Ta(110) on TaN(001) (rock salt structure) by ML-r²SCAN+rVV10 (remark: this method failed a lab check) -> work of separation 3.67 J/m2
AgMg(110) on W-ended WC(0001) (tungsten carbide structure) by ML-r²SCAN+rVV10 (remark: this method failed a lab check) -> work of separation 2.97 J/m2
cadmium (0001) on magnesium oxide (001) (rock salt structure) by ML-r²SCAN+rVV10 (remark: this method failed a lab check) -> work of separation 0.50 J/m2
niobium (110) on lanthanum indate (010) (orthorhombic perovskite structure) by ML-r²SCAN+rVV10 (remark: this method failed a lab check) -> work of separation 3.41 J/m2
zinc (0001) on C-ended Ti3AlC (111) (antiperovskite structure) by ML-r²SCAN+rVV10 (remark: this method failed a lab check) -> work of separation 2.37 J/m2
rhodium (001) on hafnium carbide (001) (rock salt structure) by ML-r²SCAN+rVV10 (remark: this method failed a lab check) -> work of separation 3.80 J/m2
CuZn (110) on BaO-ended barium stannate (001) (cubic perovskite structure) by ML-r²SCAN+rVV10 (remark: this method failed a lab check) -> work of separation 0.71 J/m2
copper (001) on iridium monosilicide (010) (MnP structure) by ML-r²SCAN+rVV10 (remark: this method failed a lab check) -> work of separation 3.49 J/m2